## Au2 Y6 Zn1 [Immm]
ML-r2SCAN results
mean imaginary part of the interband dielectric function from 800 to 2500 nm: 38.6

## Nb3Pd2P [P63/mmc]
ML-r2SCAN results
mean imaginary part of the interband dielectric function from 800 to 2500 nm: 51.8

## Mo2 Ni1 Ti2 [I4/mmm]
ML-r2SCAN results
mean imaginary part of the interband dielectric function from 800 to 2500 nm: 52.9

## La5YAs6 [P4/mmm]
ML-r2SCAN+rVV10 results
mean imaginary part of the interband dielectric function from 800 to 2500 nm: 10.0